Machine-learning estimates, not calculations

When rhombohedral PdCoO2 (0001) covered by rock-salt TbTe (100) is calculated with surrogate r²SCAN+rVV10, the W_sep is 3.81 J/m².

When P42/mnm CoGa3(001) on Pnnm OsP2(101) is calculated with surrogate r²SCAN+rVV10 (remark: this method failed a lab check: work of separation), the W_sep is 3.04 J/m².

We ran surrogate r²SCAN+rVV10 on Pm-3m FeNi3(100) on P-3m1 CaMg2N2(0001) (remark: this method failed a lab check: work of separation) and found that its W_sep is 1.35 J/m².

We ran surrogate r²SCAN+rVV10 on orthorhombic GeS (100) covered by cubic VN (100) (remark: this method failed a lab check: work of separation) and found that its W_sep is 0.75 J/m².

When trigonal CaMg2N2 (0001) covered by CsCl-type TmTl (111) is calculated with surrogate r²SCAN+rVV10 (remark: this method failed a lab check: work of separation), the W_sep is 1.29 J/m².

When Pm-3m MgAg(110) on Pnnm OsSb2(110) is calculated with surrogate r²SCAN+rVV10 (remark: this method failed a lab check: work of separation), the W_sep is 1.59 J/m².

We ran surrogate r²SCAN+rVV10 on rhombohedral RbSmSe2 (0001) covered by hexagonal WS2 (0001) and found that its W_sep is 0.28 J/m².

We ran surrogate r²SCAN+rVV10 on a Ca (111) coating on anti-CdI2-type Ta2C (01−12) (remark: this method has passed no lab check, and failed one on pairs that react) and found that its W_sep is 2.23 J/m².

We ran surrogate r²SCAN+rVV10 on monoclinic HfSe3 (10-1) covered by trigonal MgI2 (0001) and found that its W_sep is 0.22 J/m².

When orthorhombic Ca3GeO (110) covered by cubic BAs (111)B is calculated with surrogate r²SCAN+rVV10, the W_sep is 1.88 J/m².

We ran surrogate r²SCAN+rVV10 on bcc W (100) covered by hexagonal HfB2 (10-11) and found that its W_sep is 4.9 J/m².

When HfO2 (010) [Pbca] covered by marcasite-type NiSb2 (010) is calculated with surrogate r²SCAN+rVV10 (remark: this method failed a lab check: work of separation), the W_sep is 0.83 J/m².

When orthorhombic PdSe2 (001) covered by rock-salt ErAs (100) is calculated with surrogate r²SCAN+rVV10 (remark: this method failed a lab check: work of separation), the W_sep is 0.87 J/m².

We ran surrogate r²SCAN+rVV10 on a Mo (110) coating on Sr-terminated cubic perovskite-type SrVO3 (001) (remark: this method has passed no lab check, and failed one on pairs that react) and found that its W_sep is 1.19 J/m².

We ran surrogate r²SCAN+rVV10 on Fm-3m Cu(110) on R-3c LaAlO3(11-20) (remark: this method failed a lab check: work of separation) and found that its W_sep is 1.15 J/m².

When cubic LaNi2 (110) covered by L12 VRh3 (110) is calculated with surrogate r²SCAN+rVV10, the W_sep is 4.37 J/m².

We ran surrogate r²SCAN+rVV10 on orthorhombic Ti6Ge5 (010) covered by bcc K (100) and found that its W_sep is 1 J/m².

When orthorhombic TiGe2 (111) covered by hexagonal Zr3Al3C5 (0001) is calculated with surrogate r²SCAN+rVV10, the W_sep is 2.01 J/m².

We ran surrogate r²SCAN+rVV10 on orthorhombic PtO2 (100) covered by tetragonal Ni3P (110) (remark: this method failed a lab check: work of separation) and found that its W_sep is 2.51 J/m².

We ran surrogate r²SCAN+rVV10 on Rh(111) on TaC(110) (rock salt structure) (remark: this method has passed no lab check, and failed one on pairs that react) and found that its W_sep is 5.27 J/m².

We ran surrogate r²SCAN+rVV10 on L10 NbIr (101) covered by cubic ZrN (100) and found that its W_sep is 2.88 J/m².

We ran surrogate r²SCAN+rVV10 on tetragonal Pt3Ge (211) covered by hexagonal MgB2 (10-11) and found that its W_sep is 2.97 J/m².

We ran surrogate r²SCAN+rVV10 on an Ir (001) coating on ruthenium diboride-type OsB2 (210) (remark: this method has passed no lab check, and failed one on pairs that react) and found that its W_sep is 4.37 J/m².

When a Rh (001) coating on rock salt-type ZrC (001) is calculated with surrogate r²SCAN+rVV10 (remark: this method has passed no lab check, and failed one on pairs that react), the W_sep is 3.72 J/m².

We ran surrogate r²SCAN+rVV10 on trigonal MgO2H2 (0001) covered by cuprite Cu2O (111) and found that its W_sep is 0.42 J/m².

We ran surrogate r²SCAN+rVV10 on orthorhombic Cu2SnTe3 (010) covered by orthorhombic PtSi (100) and found that its W_sep is 1.29 J/m².

We ran surrogate r²SCAN+rVV10 on cubic PbSe (100) covered by trigonal BaMg2As2 (10-11) and found that its W_sep is 0.77 J/m².

We ran surrogate r²SCAN+rVV10 on monoclinic MgGeO3 (110) covered by WC-type MoP (10-11) (remark: this method failed a lab check: work of separation) and found that its W_sep is 1.23 J/m².

When orthorhombic Hf3AlN (010) covered by cubic Sc3InN (110) is calculated with surrogate r²SCAN+rVV10, the W_sep is 2.59 J/m².

We ran surrogate r²SCAN+rVV10 on monoclinic TaSb2 (10-1) covered by tetragonal TiAl3 (101) and found that its W_sep is 2.26 J/m².

We ran surrogate r²SCAN+rVV10 on C2/m Ni3Sn4(100) on C2/m TaTe2(20-1) and found that its W_sep is 1.4 J/m².

We ran surrogate r²SCAN+rVV10 on pyrite-type RuSe2 (100) covered by hexagonal WC (10-10) (remark: this method failed a lab check: work of separation) and found that its W_sep is 1.66 J/m².